Estimated by a model fitted to DFT

formula; system; theory; binding energy of the pair in charge state +3 [eV]
baddeleyite-type HfO2; V_O vacancy next to a N atom at an interstitial site; surrogate HSE06; 0.49